To the reader: each result here is what a machine-learned model estimates the named functional would give, not a calculation or measurement. Some random noise has been added.

The complex binding energy (sum of the two neutral formation energies minus that of the neutral pair) that ML-estimated HSE06 assigns to substitutional Co on the Hf site next to one Bi atom in place of a host Hf atom in polar orthorhombic HfO2 is 4.4 eV.
In the case of an added Hf atom on top of the layer as a nearest neighbour of Co occupying one W site in monolayer WSe2, the defect binding energy (pair and separate parts all uncharged, positive means bound) from ML-estimated HSE06 is 3.9 eV.
For the nearest-neighbour configuration of a single Ni atom replacing Zn and Ni at an interstitial site in ZnTe, we find the ML-estimated HSE06 binding energy (cost of moving the two defects far apart, all species neutral) to be 1.2 eV.
Checked the ML-estimated HSE06 pair binding energy (energy of the isolated neutral defects minus that of the neutral pair) for Br on the Te sublattice paired with Fe at an interstitial site at nearest-neighbour distance in CdTe (F-43m) and got 0.01 eV.
